According to ML-HSE, the (100) face of ordered MgAs₀.₅P₁.₅ (#36) (from the bulk band edges) has a VBM depth below vacuum of 5.2 eV. At the ML-r²SCAN+U level, the (010) surface of LiBiO2 (Fdd2) (from the bulk band edges) shows a VBM depth below vacuum of 4.8 eV. At the ML-HSE level, the (010) face of Ta₂WMo₂O₁₄ (#31) (from the bulk band edges) shows a VBM depth below vacuum of 9.3 eV. At the ML-r²SCAN level, the (010) face of Cs₂MgSn (#63) (from the bulk band edges) shows a VBM depth below vacuum of 1.7 eV. According to ML-r²SCAN, the (0001) face of MgBe₆C₂N₂ (#160) (from the bulk band edges) has a VBM depth below vacuum of 3.3 eV. At the ML-HSE level, the (001) face of In₂GeSe (#122) (from the bulk band edges) shows a VBM depth below vacuum of 4.9 eV. At the ML-HSE level, the (010) face of Mn₃TiO₈ (#6) (from the bulk band edges) shows a VBM depth below vacuum of 8.7 eV. At the ML-HSE level, the (100) face of BiCd₂O₂(PO₄) (#4) (from the bulk band edges) shows a VBM depth below vacuum of 7.0 eV. At the ML-r²SCAN level, the (110) face of Na₂CuF₄ (#64) (from the bulk band edges) shows a VBM depth below vacuum of 5.6 eV. At the ML-HSE level, the (0001) face of Cu₂ZnSiTe₄ (#147) (from the bulk band edges) shows a VBM depth below vacuum of 4.9 eV. According to ML-HSE, the (010) face of CuHSbO₄ (#14) (from the bulk band edges) has a VBM depth below vacuum of 8.2 eV. According to ML-HSE, the (10-12) face of CaMn₂Sb₂ (#164) (from the bulk band edges) has a VBM depth below vacuum of 4.2 eV. At the ML-r²SCAN level, the (11-1) surface of Cd2Nb2O7 (C2/c) (from the bulk band edges) shows a VBM depth below vacuum of 7.4 eV. At the ML-HSE level, the (010) face of TlCaTiS₃ (#63) (from the bulk band edges) shows a VBM depth below vacuum of 4.3 eV. According to ML-r²SCAN, the (102) surface of Na2CrO4 (Pnma) (from the bulk band edges) has a VBM depth below vacuum of 7.1 eV. At the ML-r²SCAN+rVV10 level, the (101) face of Bi₃InSn₂Se₈ (#12) (from the bulk band edges) shows a VBM depth below vacuum of 4.9 eV. At the ML-r²SCAN level, the (010) face of BaMgTe₂O₇ (#40) (from the bulk band edges) shows a VBM depth below vacuum of 5.4 eV. According to ML-r²SCAN, the (001) surface of GdMnO4 (P21/c) (from the bulk band edges) has a VBM depth below vacuum of 6.7 eV. According to ML-HSE, the (110) face of S₂C (#225) (from the bulk band edges) has a VBM depth below vacuum of 6.5 eV. According to ML-r²SCAN+rVV10, the (100) surface of Pd9Se4Br10 (P4/n) (from the bulk band edges) has a VBM depth below vacuum of 6.1 eV. At the ML-r²SCAN level, the (111) face of C₃H₇N₂O₄PS (#14) (from the bulk band edges) shows a VBM depth below vacuum of 6.4 eV. According to ML-r²SCAN+rVV10, the (001) surface of HgV2O6 (Ccce) (from the bulk band edges) has a VBM depth below vacuum of 7.2 eV. According to ML-r²SCAN+U, the (10-11) surface of MgCaCoF6 (P-31c) (from the bulk band edges) has a VBM depth below vacuum of 7.1 eV. According to ML-HSE, the (21-31) surface of MgSnO3 (R-3) (from the bulk band edges) has a VBM depth below vacuum of 8.5 eV. According to ML-HSE, the (201) face of La₄O₃Br₄ (#25) (from the bulk band edges) has a VBM depth below vacuum of 3.3 eV. At the ML-r²SCAN level, the (101) face of YBi₇S₁₂ (#11) (from the bulk band edges) shows a VBM depth below vacuum of 5.8 eV. According to ML-r²SCAN, the (011) surface of Ca4Sc2Ti3O12 (P21212) (from the bulk band edges) has a VBM depth below vacuum of 2.9 eV. At the ML-HSE level, the (11-20) surface of Cd5TeSe4 (R3m) (from the bulk band edges) shows a VBM depth below vacuum of 5.6 eV. According to ML-r²SCAN, the (101) face of Ra₂SiO₄ (#62) (from the bulk band edges) has a VBM depth below vacuum of 5.0 eV. According to ML-r²SCAN, the (01-12) surface of K3La2(NH2)9 (R-3c) (from the bulk band edges) has a VBM depth below vacuum of 3.8 eV. At the ML-HSE level, the (120) surface of ScOF (Pmmn) (from the bulk band edges) shows a VBM depth below vacuum of 8.3 eV. At the ML-HSE level, the (010) face of La₁₂Mo₁₁O₃₆ (#2) (from the bulk band edges) shows a VBM depth below vacuum of 3.5 eV.